Estimates for ideal, clean interfaces

Formula; Method; Remark; Work of separation (WoS) [J/m2]
MoSi2(001) [I4/mmm]/Ta2C(01-11) [P-3m1]; ML-estimated r2SCAN+rVV10; -; 3.65
CaAgAs(10-10) [P-62m]/BaSiF6(11-20) [R-3m]; ML-estimated r2SCAN+rVV10; -; 0.58
Cu3NbS4(110) [P-43m]/Mg2Sn(110) [Fm-3m]; ML-estimated r2SCAN+rVV10; -; 0.82
NbRh3(111) [Pm-3m]/SrF2(111) [Fm-3m]; ML-estimated r2SCAN+rVV10; this method failed a lab check: work of separation; 0.75
Ta(100) [Im-3m]/FeNi3(100) [Pm-3m]; ML-estimated r2SCAN+rVV10; -; 4.72
BaTe2(101) [I4/mcm]/Ba2PbO4(110) [I4/mmm]; ML-estimated r2SCAN+rVV10; -; 0.71
Fm-3m Co2MnGa(110) on I4/mmm Bi2O2Te(103); ML-estimated r2SCAN+rVV10; this method failed a lab check: work of separation; 1.61
MoTe2(0001) [P63/mmc]/BaSiF6(11-20) [R-3m]; ML-estimated r2SCAN+rVV10; -; 0.22